A fitted model's guesses (not first-principles results).

Crystal  Symmetry  Case  Method  Remark  Result
Er3Ni6Ga2  P-31m  (0001) surface  ML-r²SCAN  -  DFT-r2SCAN CO adsorption energy -2.13 eV
Mo1 O8 P2  I212121  hydrogen interstitial defect  ML-DD-RSH-CAM  further charges may be stable  (+/0) thermodynamic transition level above the valence band edge 3.17 eV
BaLu2O4  Pnma  (001) surface  ML-r²SCAN  -  IP 4.68 eV
fcc Cu (111)/monoclinic Te2O5 (001) contact  -  -  ML-r²SCAN+rVV10 with HSE06 band edges  this method failed a lab check  barrier height Φ_Bn 0.52 eV
amorphous W0.46Mg0.28In0.26Ox  -  -  ML-r²SCAN  a learned potential made the glass  ε_s 11.8
As5 Cd1 P3 Sn2 Zn3  C2  -  ML-r²SCAN and r²SCAN+rVV10  -  static dielectric constant 15.4
Cu (001) bonded to B-terminated Mo2B (001) (CuAl2 structure)  -  -  ML-r²SCAN+rVV10  this method failed a lab check  reversible work per unit area to separate the interface into two free surfaces 3.66 J m-2
Ni/In2AsP (001) interface  -  -  ML-r²SCAN  -  γ_int 0.31 J m-2
Cl8 Na3 Rb1 Tl4  P-421m  -  ML-HSE  -  estimated bandgap energy 3.87 eV
As2 Te1 Ti2  Pnma  -  ML-r²SCAN+rVV10  -  bulk modulus B_0 89 GPa
NaBS4O14  P21/c  O migration by the vacancy mechanism, charge: -2, path: the easiest  ML-r²SCAN on a learned potential's paths  -  diffusion energy barrier 0.70 eV
lithium cobaltate  Pnma  Co and Li on each other's sites, charge: 0  ML-r²SCAN  -  energy required to interchange two atoms on nearby lattice sites 2.09 eV
In0.4375Ga0.5625As0.6875P0.3125/In0.9375Al0.0625As0.4375P0.5625 on GaAs0.4375P0.5625(001)  -  -  ML-HSE06 + spin-orbit coupling  this method failed a lab check  valence band offset E_v(In0.4375Ga0.5625As0.6875P0.3125) − E_v(In0.9375Al0.0625As0.4375P0.5625) 0.02 eV
amorphous Sr0.47Si0.3B0.23Ox  -  -  ML-r²SCAN+rVV10  a learned potential made the glass  formation energy -3.10 eV atom⁻¹
lanthanum orthoniobate  C2/c  chromium replacing niobium  ML-HSE  further charges may be stable  (+/0) thermodynamic transition level above the valence band edge 2.01 eV
Ba2 Mo1 O8 W1  I4/m  -  ML-HSE  -  high-frequency dielectric constant 3.19
monolayer WSi2N4 on an As (0001) electrode  -  -  ML-r²SCAN+rVV10 with HSE06 band edges  this method failed a lab check  barrier height Φ_Bn 1.50 eV
Ba7 Ca1 O12 Rh2  P4122  -  ML-r²SCAN  without LO-TO splitting  highest optical phonon frequency at Γ 613 cm⁻¹
Ba2 Ca2 Hg6 Rh1 Ru1(11-20) slab  R3m  -  ML-r²SCAN  -  WF 3.21 eV
cubic ZrRh3 (100) on cubic PbS (100)  -  -  ML-r²SCAN+rVV10  this method failed a lab check  work per unit area to separate the interface into two free surfaces 2.45 J m-2
Ag2 Cu3 Mn1(131) slab  Cmmm  -  ML-r²SCAN  -  O adsorption energy (r2SCAN) -0.11 eV
I4/mmm Ba3In2O6(001) on Pm-3m AuZn(110)  -  -  ML-r²SCAN+rVV10  this method failed a lab check  work per unit area to separate the interface into two free surfaces 1.04 J m-2
calcium monoselenide(100) slab  Fm-3m  -  ML-r²SCAN  -  surface formation energy 0.45 J m-2
Sr4La3Al5GeO18  P1  -  ML-r²SCAN  without LO-TO splitting  highest optical phonon frequency at Γ 858 cm⁻¹